Estimates, from a fitted model

# ML-estimated index of refraction; ML-estimated formation enthalpy [eV per atom]
Al0.52Ga0.48As is 3.12, -0.51
K2RbSiH6 is 1.74, -0.25
S0.2SnTe0.8 is 4.08, -0.34
Zn0.6Cu0.4O is 2.23, -1.37
HgH4NBr3 is 1.90, -0.51
Ba3Sb2MoBr6O24 is 1.87, -1.01
LaInS3 is 2.81, -1.60
Nd2MgPdO5 is 2.23, -2.92